Ba2Bi2O5 [P63/mmc] | ML-r2SCAN shifted to the HSE06 gap | birefringence at 589 nm 0.147
Ag2CdI4 [P-42m] | ML-r2SCAN+rVV10 shifted to the HSE06 gap | birefringence at 589 nm 0.0127
AgBe2AlTe4 [Pmn21] | ML-r2SCAN+rVV10 shifted to the HSE06 gap | birefringence at 589 nm 0.060
CsTeSbO6 [Imma] | ML-r2SCAN shifted to the HSE06 gap | birefringence at 589 nm 0.032
Ba3MgTi2O8 [P-3m1] | ML-r2SCAN shifted to the HSE06 gap | birefringence at 589 nm 0.112
Cs2Ca3Cl8 [C2/m] | ML-r2SCAN+rVV10 shifted to the HSE06 gap | birefringence at 589 nm 0.0067
KLiAgSbS4 [P-421m] | ML-r2SCAN+rVV10 shifted to the HSE06 gap | birefringence at 589 nm 0.169
Sr2La2O5 [P21/m] | ML-r2SCAN shifted to the HSE06 gap | birefringence at 589 nm 0.040